## MgCd7S8 [F-43m], S interstitial migration, path: the easiest
ML-r²SCAN+rVV10 on a learned potential's paths results
migration barrier: 0.55 eV

## Sr2SbN3 [Cmc21], (131) surface, from the bulk band edges
ML-DFT-r2SCAN results
E_vac − E_VBM: 3.37 eV

## RbNb(AsO4)2 [C2/m]
ML-DFT-r2SCAN results
electronic dielectric constant: 3.14

## NbMoAl2 [P-1]
ML-DFT-r2SCAN results
E_f: -0.29 eV/atom

## Mg2AuF5 [C2/c]
ML-r²SCAN0 results
static dielectric constant: 5.52

## K2AgSe4Br2O10F2 [P21/m]
ML-r²SCAN and HSE06 results
static dielectric constant: 8.0

## Ca2Y2HfCO2N2 [I4/mmm]
ML-DFT-r2SCAN results
shear modulus of elasticity: 117 GPa

## Zr2Rh3Al [Cmmm]
ML-DFT-r2SCAN results
shear modulus of elasticity: 39.9 GPa

## FrCaSbBr4 [P-3m1]
ML-r²SCAN+rVV10 results
valence-band hole effective mass: 1.01 m_e

## InAlSb (In fraction 0.375)/In0.375Al0.625As0.6875Sb0.3125 interface, strained to GaSb (110)
ML-HSE06+SOC results
remark: this method failed a lab check
conduction band offset of In0.375Al0.625As0.6875Sb0.3125 with respect to In0.375Al0.625Sb: -0.55 eV

## MgThV2O8 [P21]
ML-r²SCAN+U results
shear modulus of elasticity: 40.1 GPa

## monolayer MoSe2 on Cd(10-10)
ML-r²SCAN+rVV10 results
work per unit area to rigidly separate the interface: 0.43 J/m^2